Estimates, from a fitted model

Columns: ML-estimated Debye temperature [K]; ML-estimated bulk modulus [gigapascals]
PtNdSb 239 110
Re7Fe3 387 330
YFePO0.97F0.03 418 120
ReLaGe 225 80
Li2.08Mn3.92 389 60
AlCdSAs 284 70
Ni4Ce3 (space group R-3) 197 74
Ba2Mn2CuAs2O2 259 63
InAs0.07P0.93 299 67
Sn5AlGd 216 57
PtBaP3 300 80
Sc3As2Pd 331 100
Mn2Zr4O 307 140
TeRh2P2 324 150
Rh4Mo 447 280
Pt3BiEu (space group P4/nmm) 162 120